Surrogate-model predictions

Pm-3m HoTl(110) on Fd-3m LaRu2(110) by estimated r2SCAN+rVV10 -> ideal work of separation (W_sep) 3.1 J/m²
Sc₂C(011̄1) (P3̄m1) on a LaAlO₃(110) (Pm3̄m) substrate by estimated r2SCAN+rVV10 (remark: this method failed a lab check: work of separation) -> ideal work of separation (W_sep) 1.8 J/m²
P63/mmc V2AlC(10-10) on I4/mcm Hf2Si(101) by estimated r2SCAN+rVV10 -> ideal work of separation (W_sep) 2.5 J/m²
P63/mcm Sc5Ge3(0001) on P-3m1 AgScSe2(0001) by estimated r2SCAN+rVV10 (remark: this method failed a lab check: work of separation) -> ideal work of separation (W_sep) 2.5 J/m²
Pnnm CaBr2(110) on Pbcn CaNb2O6(100) by estimated r2SCAN+rVV10 -> ideal work of separation (W_sep) 0.3 J/m²
TaSe₃(102̄) (P2₁/m) on a KErS₂(0001) (R3̄m) substrate by estimated r2SCAN+rVV10 (remark: this method failed a lab check: work of separation) -> ideal work of separation (W_sep) 0.4 J/m²
Fm-3m VN(100) on Pmmn RuB2(110) by estimated r2SCAN+rVV10 -> ideal work of separation (W_sep) 2 J/m²
Ti(0001)/Ga₂O₃(0001) (corundum structure) by estimated r2SCAN+rVV10 (remark: this method failed a lab check: a work of adhesion's change between two substrates) -> separation work 3 J/m²
MoB(001) (I4₁/amd) on a RuAl(100) (Pm3̄m) substrate by estimated r2SCAN+rVV10 -> ideal work of separation (W_sep) 6.7 J/m²
HfO₂(010) (Pbca) on a RuAl₂(101) (Fddd) substrate by estimated r2SCAN+rVV10 -> ideal work of separation (W_sep) 2.1 J/m²
Y₂Ti₂O₇(110) (Fd3̄m) on a Sr₂SnS₄(100) (Ama2) substrate by estimated r2SCAN+rVV10 -> ideal work of separation (W_sep) 0.8 J/m²
Cmc21 Bi2SiO5(110) on Pm-3m K3OI(100) by estimated r2SCAN+rVV10 -> ideal work of separation (W_sep) 1.3 J/m²
NiO(100) (Fm3̄m) on a Th₃N₄(0001) (R3̄m) substrate by estimated r2SCAN+rVV10 -> ideal work of separation (W_sep) 1 J/m²
OsP₂(010) (Pnnm) on a RhF₃(011̄2) (R3̄c) substrate by estimated r2SCAN+rVV10 -> ideal work of separation (W_sep) 1.9 J/m²
HfB₂(101̄1) (P6/mmm) on a Nb₂GaC(0001) (P6₃/mmc) substrate by estimated r2SCAN+rVV10 -> ideal work of separation (W_sep) 4.7 J/m²
Ti₃O(0001) (P3̄1c) on a WSi₂(110) (I4/mmm) substrate by estimated r2SCAN+rVV10 -> ideal work of separation (W_sep) 4.9 J/m²
HoRh(110) (Pm3̄m) on a Hf₅Al₃N(101̄0) (P6₃/mcm) substrate by estimated r2SCAN+rVV10 -> ideal work of separation (W_sep) 3.2 J/m²
LaOF(100) (P4/nmm) on a SrTiO₃(100) (Pm3̄m) substrate by estimated r2SCAN+rVV10 -> ideal work of separation (W_sep) 2 J/m²
P63/mmc Os(0001) on F-43m BeS(110) by estimated r2SCAN+rVV10 (remark: this method failed a lab check: work of separation) -> ideal work of separation (W_sep) 1.6 J/m²
Pm-3m HoRh(110) on R-3m YOF(01-12) by estimated r2SCAN+rVV10 (remark: this method failed a lab check: work of separation) -> ideal work of separation (W_sep) 1.1 J/m²
NiAl(110) on SiO2(001) (α-cristobalite structure) by estimated r2SCAN+rVV10 (remark: this method failed a lab check: a work of adhesion's change between two substrates) -> separation work 2 J/m²
Pnma ZrGe(010) on Fm-3m LiF(100) by estimated r2SCAN+rVV10 (remark: this method failed a lab check: work of separation) -> ideal work of separation (W_sep) 0.5 J/m²
PtCoO₂(0001) (R3̄m) on a Mo₅Si₃(100) (I4/mcm) substrate by estimated r2SCAN+rVV10 -> ideal work of separation (W_sep) 6.1 J/m²
Ti₅Si₃(0001) (P6₃/mcm) on a Li₃As(0001) (P6₃/mmc) substrate by estimated r2SCAN+rVV10 (remark: this method failed a lab check: work of separation) -> ideal work of separation (W_sep) 1.9 J/m²
P42/mnm RuO2(101) on I4/m Nb5Se4(110) by estimated r2SCAN+rVV10 -> ideal work of separation (W_sep) 2.2 J/m²
YZn(100) (Pm3̄m) on a TeO₃(011̄2) (R3̄c) substrate by estimated r2SCAN+rVV10 (remark: this method failed a lab check: work of separation) -> ideal work of separation (W_sep) 9.3 J/m²
CdAs₂(110) (I4₁22) on a MnF₂(110) (P4₂/mnm) substrate by estimated r2SCAN+rVV10 -> ideal work of separation (W_sep) 0.5 J/m²
TiB(210) (Pnma) on a Lu(101̄0) (P6₃/mmc) substrate by estimated r2SCAN+rVV10 -> ideal work of separation (W_sep) 3 J/m²
Ni₃Ge(100) (Pm3̄m) on a Zr₃Ge(100) (P4₂/n) substrate by estimated r2SCAN+rVV10 -> ideal work of separation (W_sep) 4.6 J/m²
Pt(111) (Fm3̄m) on a LaRh(010) (Cmcm) substrate by estimated r2SCAN+rVV10 -> ideal work of separation (W_sep) 3.4 J/m²
P63/mmc Ru(0001) on P213 OsSi(100) by estimated r2SCAN+rVV10 (remark: this method failed a lab check: work of separation) -> ideal work of separation (W_sep) 4.9 J/m²
P4/mbm V3B2(110) on P-62m TaN(10-10) by estimated r2SCAN+rVV10 -> ideal work of separation (W_sep) 5.1 J/m²